Learned estimates of DFT results for known or invented materials:

| formula | symmetry | system | functional | remark | ionization energy [eV] |
|---|---|---|---|---|---|
| Na4BeZn7In4Te16 | C2/m | (31-1) surface, from the bulk band edges | ML-DFT-HSE06 | - | 5.50 |
| ordered WSe1.5S0.5 | P-6m2 | (10-11) facet, from the bulk band edges | ML-r2SCAN+rVV10 | - | 5.09 |
| Ba2NbSe6Sm | Fm-3m | (110) facet, from the bulk band edges | ML-DFT-HSE06 | 4f levels left out | 5.61 |
| Ba4FGe4LiN8 | P4nc | (100) facet, from the bulk band edges | ML-DFT-r2SCAN | - | 3.32 |
| Cd5Cl2O4 | Ibam | (010) facet, from the bulk band edges | ML-DFT-HSE06 | - | 7.03 |
| Ca10Cd6O19Sr3 | P-1 | (001) facet, from the bulk band edges | ML-DFT-r2SCAN | - | 4.47 |
| Be4N4Zr | P2/c | (110) facet, from the bulk band edges | ML-DFT-HSE06 | - | 5.41 |
| C8H4N2O2 | P2_1/c | (010) facet, from the bulk band edges | ML-r2SCAN+U | - | 5.94 |
| O6P2Pd | P2_1/c | (001) facet, from the bulk band edges | ML-DFT-HSE06 | - | 9.27 |
| C17H10F4N2 | P-1 | (2-10) facet, from the bulk band edges | ML-DFT-r2SCAN | - | 5.83 |
| CaO14P4Rh2 | Pc | (100) facet, from the bulk band edges | ML-DFT-r2SCAN | - | 6.93 |
| Ca9Zr5Sn4N18 | C2/m | (11-1) surface, from the bulk band edges | ML-DFT-r2SCAN | - | 3.75 |
| Sr5Yb2Co2S6O4 | P1 | (001) surface, from the bulk band edges | ML-DFT-HSE06 | - | 4.92 |
| F8Na2V3 | P-1 | (1-11) facet, from the bulk band edges | ML-r2SCAN+U+rVV10 | - | 3.72 |
| AlF6InV | P312 | (0001) facet, from the bulk band edges | ML-r2SCAN+U | - | 4.27 |
| Ag2Al2O3Se | C2 | (20-1) facet, from the bulk band edges | ML-DFT-HSE06 | - | 6.82 |